Estimates for ideal, clean interfaces

- yttrium dodecaboride (110) on a cubic cadmium selenide (110) substrate: surrogate r2SCAN+rVV10 (remark: this method failed a lab check: work of separation) work of separation 1.29 J/m²
- Ti<sub>2</sub>AlC(0001) on an In<sub>6</sub>WO<sub>12</sub>(0001) substrate: surrogate r2SCAN+rVV10 (remark: this method failed a lab check: work of separation) work of separation 4.12 J/m²
- chromium monoboride (010) on a lanthanum copper oxyselenide (102) substrate: surrogate r2SCAN+rVV10 (remark: this method failed a lab check: work of separation) work of separation 1.96 J/m²
- titanium(0001) in contact with tantalum(V) nitride (110) (pseudobrookite structure): surrogate r2SCAN+rVV10 (remark: this method failed its lab check) work of separation 4.07 J/m²